Estimates, from a fitted model

# ML-estimated Debye characteristic temperature [kelvin]; ML-estimated volume per atom [Å^3]
Cs3Rh4B4 = 194, 24
Sb5Sn2Ga = 206, 28
Cs7Rh3 = 77.1, 50
ZrMn3As5 = 348, 17.1
RuSi2 = 600, 13.8
LuSiNi = 323, 16.1
Ca2PdSn0.04Ge2.96 = 300, 22
HoCo2B2N = 490, 10.4
Co0.55Fe1.45CrGa = 412, 12.1
Li0.88Nb3S0.6N3.4 = 485, 11.5
Ba3CaNiO6 = 334, 15.7
YCu4Pd = 321, 14.9
As7Au4S12 = 157, 23
InH3S3 = 213, 18.4
Ba2SiSe4 = 186, 30
TbRh2As2 = 301, 17.2